Approximate values from a learned model (not first-principles results):

Sr₂GaRu (space group Amm2) by ML-r2SCAN meta-GGA → interband contribution to ε2 at 1.25 eV 19.4
La₂Pt₄ZnAl (space group P3̄m1) by ML-r2SCAN meta-GGA → interband contribution to ε2 at 1.25 eV 24.7